Machine-learning estimates, not calculations

We ran surrogate r2SCAN+rVV10 on a film of Fm-3m Ar (100) on Pnma Sb2S3 (100) and found that its work per unit area to separate the interface into two free surfaces is 0.1 J m-2. When Sr (111) bonded to RhSi (001) is calculated with surrogate r2SCAN+rVV10 (remark: this method has passed no lab check, and failed one on pairs that react), the reversible work per unit area to separate the interface into two free surfaces is 2 J m-2. When P4/mcc NbTe4(110) on Cmmm Ta5B6(010) is calculated with surrogate r2SCAN+rVV10, the work per unit area to separate the interface into two free surfaces is 1.8 J m-2. We ran surrogate r2SCAN+rVV10 on a film of Pn-3m Cu2O (111) on C2/m NiPS3 (001) and found that its work per unit area to separate the interface into two free surfaces is 0.5 J m-2. We ran surrogate r2SCAN+rVV10 on a film of P4/mbm Ta3B2 (110) on Fm-3m Pd (110) and found that its work per unit area to separate the interface into two free surfaces is 5.2 J m-2. When a film of I4/mmm Ba4As2O (001) on P4/nmm WO3 (001) is calculated with surrogate r2SCAN+rVV10, the work per unit area to separate the interface into two free surfaces is 1.2 J m-2. We ran surrogate r2SCAN+rVV10 on CuPd(110) on Ti-ended Ti5Si3(10−11) (Mn5Si3 structure) (remark: this method has passed no lab check, and failed one on pairs that react) and found that its reversible work per unit area to separate the interface into two free surfaces is 4.1 J m-2. We ran surrogate r2SCAN+rVV10 on a film of Pm-3m BaMoO3 (100) on Cmmm Nb5B6 (010) and found that its work per unit area to separate the interface into two free surfaces is 3.5 J m-2.